{"compound": "amorphous As29Sb27Te44", "method": "ML-r2SCAN+rVV10", "remark": "a learned potential made the glass", "density [g/cm³]": 5.67}
{"compound": "amorphous Ge13Se77Te10", "method": "ML-r2SCAN+rVV10", "remark": "a learned potential made the glass", "density [g/cm³]": 4.39}